Machine-learning estimates, not calculations

{"compound": "theta-Al2O3", "space_group": "C2/m, monoclinic", "system": "substitutional nitrogen on the oxygen site next to substitutional indium on the aluminum site (NO–InAl)", "method": "surrogate HSE06", "binding energy Eb ((In_Al–N_O)⁰ from In_Al⁰ + N_O⁰, energy cost of separating the pair) [eV]": 0.05}